Output of a DFT surrogate for possibly hypothetical materials (not calculations):

With ML-r2SCAN, we obtain for the point defect V(Ta) (q = 0) in Ta5Se4 in C2/m (Ta-rich) a defect formation energy of 1.03 eV.